Q: What does ML-DFT (r2SCAN) give for a (001)-oriented surface of yttrium(III) hydride (#59)?
A: The tensile surface stress averaged over directions is 0.91 N/m.